Machine-learning estimates, not calculations

surrogate r2SCAN+rVV10 gives P63/m Si3N4(10-10) on Cmc21 Sr2Nb2O7(010) an interface separation energy of 1.7 J m⁻².